Machine-learning estimates for known or invented materials.

We ran ML-r²SCAN on amorphous silicon strontium aluminum oxynitride (Si0.62Sr0.32Al0.06O0.842N0.538) (remark: a learned potential made the glass) and found that its formation energy is -2.32 eV/atom. We ran ML-r²SCAN on GaBF4 (space group #121) and found that its electron effective mass is 0.90 m0. We ran ML-PBE0 on Ba2As2O7 (space group C2/m) and found that its clamped-ion dielectric permittivity ε(∞) is 2.64. When a (0001) slab of Tl4CI3 (space group #166) is calculated with ML-r²SCAN, the γ_surf is 0.08 J/m². When PrMg3P3 (space group #194) is calculated with ML-r²SCAN (remark: 4f levels left out), the estimated bandgap energy is 0.97 eV. We ran ML-r²SCAN on the a-SiO2/a-HfO2 interface with Ce–Tm oxide interlayer (cation ratio 50:50, total cation dose 3.6×10¹⁴ cm⁻²) (remark: a learned potential made the glass; this method failed a lab check; the HfO2 is largely crystalline) and found that its change in threshold voltage is -0.381 V. We ran an ML model of the study of adsorption in HSE06 (starting from r2SCAN's structures) on a (311) slab of MgAu2In3 (space group #227) and found that its E_ads(C) from HSE06 is 4.28 eV. When a (10-2) slab of C7H7NO2 (space group #4) is calculated with ML-r2SCAN+rVV10, the ionization potential (IP) is 5.57 eV. When RbZnBP2O8 (space group P-1) is calculated with ML-r²SCAN, the isotope-pure κ_ph at T = 300 K, averaged over directions (BTE, r2SCAN) is 1.25 W/(m K). When P42/mnm TaO2(110) on P42/mcm AgTaF6(001) is calculated with ML-r2SCAN+rVV10 with HSE06 band edges (remark: this method failed a lab check), the Φ_Bn is 1.00 eV. When the neutral tellurium vacancy (V_Te) in Pt2Te3 (space group #166) (Te-rich) is calculated with ML-r2SCAN+rVV10, the energy of formation is 1.98 eV. When YHf on amorphous SiO2 is calculated with ML-r²SCAN (remark: a learned potential made the glass; this method failed a lab check), the effective gate work function φ_m,eff is 3.20 eV. We ran ML-r²SCAN on the (101) surface of Li2NiSiO4 (space group Pmn21) and found that its γ_surf is 0.84 J/m². When a Pm-3m ThTe(110)/F-43m ScNiSb(100) Schottky contact is calculated with ML-r2SCAN+rVV10 with HSE06 band edges (remark: this method failed a lab check), the Φ_Bn is 0.10 eV. When a (001) slab of Sr2GeO4 (space group #14) (from the bulk band edges) is calculated with ML-HSE, the ionization potential (IP) is 5.42 eV. We ran ML-r2SCAN+rVV10 on amorphous Ga0.59N0.25H0.09B0.07 (ρ = 2.479 g/cm³) (remark: a learned potential made the glass) and found that its modulus of elasticity in tension is 143 GPa.